# Estimates from a network trained on simulations for possibly hypothetical materials

According to ML-DFT (r2SCAN), ZrTaRu2Si2 in Pm has a maximum plasma energy ħω_p of 4.28 eV.

According to ML-DFT (r2SCAN), W₂YTaSi₂ in P3̄m1, #164 has a maximum plasma energy ħω_p of 3.83 eV.

According to ML-DFT (r2SCAN), Ru2Ga in P63/mmc has a maximum plasma energy ħω_p of 6.28 eV.

At the ML-DFT (r2SCAN) level, Cr₈Nb₃Mn₄Si₁₅ in P4/mmm, #123 shows a maximum plasma energy ħω_p of 1.93 eV.

At the ML-DFT (r2SCAN) level, Al₃AgSn₅ in P6₃/mcm, #193 shows a maximum plasma energy ħω_p of 6.76 eV.

At the ML-DFT (r2SCAN) level, GaTa in Cmcm, #63 shows a maximum plasma energy ħω_p of 3.53 eV.

According to ML-DFT (r2SCAN), Hf₃Sc in Pmmn, #59 has a maximum plasma energy ħω_p of 3.49 eV.

At the ML-DFT (r2SCAN) level, Cu₂Ni₉Pr in I4₁/amd, #141 shows a maximum plasma energy ħω_p of 3.46 eV.

According to ML-r2SCAN+rVV10, AlLa₂Sb₄ in P4̄m2, #115 has a maximum plasma energy ħω_p of 4.93 eV.

According to ML-DFT (r2SCAN), Sc2ZrMn3 in Cmmm has a maximum plasma energy ħω_p of 4.35 eV.

According to ML-DFT (r2SCAN), Cu3SnTeO3 in Imm2 has a maximum plasma energy ħω_p of 3.24 eV.

According to ML-DFT (r2SCAN), Ni₇Y₃Ge₄ in C2/m, #12 has a maximum plasma energy ħω_p of 3.30 eV.

According to ML-DFT (r2SCAN), Ga₃PdSr₂ in Fmmm, #69 has a maximum plasma energy ħω_p of 4.91 eV.

At the ML-DFT (r2SCAN) level, W₂Co in P3̄m1, #164 shows a maximum plasma energy ħω_p of 4.65 eV.

According to ML-DFT (r2SCAN), AlSc₆As₂Se₃ in C2/m, #12 has a maximum plasma energy ħω_p of 3.31 eV.

According to ML-DFT (r2SCAN), Al₆Cu₃Ir in P3m1, #156 has a maximum plasma energy ħω_p of 5.55 eV.